{"compound": "AsGaI4", "space_group": "I-4", "method": "ML-r2SCAN+rVV10 shifted to the HSE06 gap", "n(E ⊥ c) at 589 nm": 2.78}
{"compound": "Rb3CaCl5", "space_group": "I4/mcm", "method": "ML-r2SCAN+U+rVV10 shifted to the HSE06 gap", "n(E ⊥ c) at 589 nm": 1.61}
{"compound": "YNpTl₂Ga₂Br₁₂", "space_group": "I4₁/amd, No. 141", "method": "ML-r2SCAN+U shifted to the HSE06 gap", "n(E ⊥ c) at 589 nm": 1.93}
{"compound": "Rb₂KCd₂Cl₇", "space_group": "I4/mmm, No. 139", "method": "ML-r2SCAN+rVV10 shifted to the HSE06 gap", "n(E ⊥ c) at 589 nm": 1.71}
{"compound": "Fr2Se2", "space_group": "P-62m", "method": "ML-r2SCAN+rVV10 shifted to the HSE06 gap", "n(E ⊥ c) at 589 nm": 1.90}
{"compound": "ordered Na₂.₅K₀.₅Bi", "space_group": "P6̄m2, No. 187", "method": "ML-r2SCAN+rVV10 shifted to the HSE06 gap", "n(E ⊥ c) at 589 nm": 3.29}
{"compound": "K2Y2SiPb3I10", "space_group": "P-3m1", "method": "ML-r2SCAN+rVV10 shifted to the HSE06 gap", "n(E ⊥ c) at 589 nm": 2.58}
{"compound": "CsKCl2F2", "space_group": "I4mm", "method": "ML-r2SCAN+rVV10 shifted to the HSE06 gap", "n(E ⊥ c) at 589 nm": 1.51}